Rough figures, taken from calculations and perturbed at random.

Within the approximate dielectric-dependent hybrid + SOC approximation, the valence-band edge of KNb₀.₅Sb₀.₅O₃ above that of AgTaO₃ for a KNb₀.₅Sb₀.₅O₃/silver tantalate heterostructure, strained to LSAT (001) takes the value about -1.5 eV.
The approximate r2SCAN meta-GGA number for the E_seg per defect of the Rh Σ11(113) grain boundary with C substituted at the tight site is about 0.56 eV.
With approximate r²SCAN+rVV10 with HSE06 band edges, the conduction-band edge of PtGeSe above that of LaOF for an orthorhombic PtGeSe(010)/tetragonal lanthanum oxyfluoride (001) junction is -3.13 eV.
According to approximate HSE06 hybrid DFT, the association energy (neutral pair from neutral constituents, energy released on pairing) for C_O-Zr_Al in alpha-aluminium oxide equals about 4.66 eV.
For reference, the approximate r2SCAN meta-GGA energy at the As site in the seventh atomic layer of In₀.₅Ga₀.₅As relative to the main interface site for substitutional N on the As site at the In₀.₅Al₀.₅As/In₀.₅Ga₀.₅As(001) interface (1.44×10¹⁴ atoms/cm²) is about 0.66 eV.
The predicted electron injection barrier for an a-ZrO₂ gate dielectric on SiGe₃ (remark: a learned potential made the glass; this method failed its lab check), using approximate r²SCAN with hybrid band edges, is about 1.58 eV.
This section concerns interfacial Ge occupying Al or In lattice sites in the In₀.₅Al₀.₅As/InP(001) heterostructure (0.72×10¹⁴ atoms/cm²), whose E(solute at interface) − E(solute in bulk In₀.₅Al₀.₅As) in approximate r2SCAN meta-GGA is 0.06 eV.
